Estimated by a model fitted to DFT

## SnSe₂ (0001) (P3̄m1) on CdF₂ (111) (Fm3̄m)
surrogate r2SCAN+rVV10 results
work per unit area to separate the interface into two free surfaces: 0.38 J m-2

## Ta (111) (Im3̄m) on TiO₂ (101) (P4₂/mnm)
surrogate r2SCAN+rVV10 results
remark: this method failed a lab check: work of separation
work per unit area to separate the interface into two free surfaces: 2.84 J m-2

## NbN (101̄0) (P6̄m2) on CuGaO₂ (112̄0) (R3̄m)
surrogate r2SCAN+rVV10 results
remark: this method failed a lab check: work of separation
work per unit area to separate the interface into two free surfaces: 0.98 J m-2

## P4/nmm ZrS(001) on P4/nmm BiOF(001)
surrogate r2SCAN+rVV10 results
remark: this method failed a lab check: work of separation
work per unit area to separate the interface into two free surfaces: 1.1 J m-2

## NbN (100) (Fm3̄m) on YCuO₂ (112̄2) (P6₃/mmc)
surrogate r2SCAN+rVV10 results
remark: this method failed a lab check: work of separation
work per unit area to separate the interface into two free surfaces: 1.55 J m-2

## Pd₂Ge (112̄1) (P6̄2m) on Ta₅Si₃ (110) (I4/mcm)
surrogate r2SCAN+rVV10 results
work per unit area to separate the interface into two free surfaces: 3.8 J m-2

## Pd₄S (100) (P4̄2₁c) on HfRu (110) (Pm3̄m)
surrogate r2SCAN+rVV10 results
work per unit area to separate the interface into two free surfaces: 4.45 J m-2

## YScO₃ (100) (Pnma) on ThNiSn (110) (F4̄3m)
surrogate r2SCAN+rVV10 results
work per unit area to separate the interface into two free surfaces: 1.38 J m-2